# Surrogate-model predictions for materials that may not exist

Compound, Symmetry, Functional, Rms Fermi velocity [×10⁵ m/s]
hexagonal BeHf5P3, P63/mcm, ML-r2SCAN, 4.1
monoclinic AuPt2Nd2, C2/c, ML-r2SCAN, 3.5
Mg3Ti14Si3O19, Pmma, ML-r2SCAN, 2.6
monoclinic VGe6Ga2, C2/m, ML-r2SCAN, 4.1
tetragonal Ti2LaB2, I4/mmm, ML-r2SCAN, 3.5
tetragonal Al4Ga3YAu2, P-4m2, ML-r2SCAN, 7.6
tetragonal PtRh2Ni, I-4m2, ML-r2SCAN, 3.5
monoclinic Hf4WV8, Cm, ML-r2SCAN, 1.6
monoclinic Co5Ge12Ir25Pd8, Pm, ML-r2SCAN, 2.9
tetragonal GaPtLa2, P4/mmm, ML-r2SCAN, 5.2
trigonal Pt2Mg7, P-3m1, ML-r2SCAN, 9
tetragonal FeVMg2, P4/mmm, ML-r2SCAN, 3.6
CaYMg14, P4/mmm, ML-r2SCAN, 6.2
orthorhombic Ga8Au3Sr3, Immm, ML-r2SCAN, 6.7
orthorhombic LiSc4S2, Cmcm, ML-r2SCAN, 2.5
CsCePdTe3, Cmcm, ML-r²SCAN+rVV10, 2.0
In8MgAl2, Immm, ML-r2SCAN, 11
monoclinic SnAg2Y8, C2/m, ML-r2SCAN, 2.1
tetragonal Al4Ni7Y3, I41/a, ML-r2SCAN, 3.0
cubic AlIrRuTi, F-43m, ML-r2SCAN, 3.5
tetragonal PtTiHfCs, P4mm, ML-r2SCAN, 3.1
Ti9Pd2P4, P4/mbm, ML-r2SCAN, 2.1
Ge2MgIr, I4/mmm, ML-r2SCAN, 6.9
orthorhombic InZnIrSr, Cmc21, ML-r2SCAN, 5.0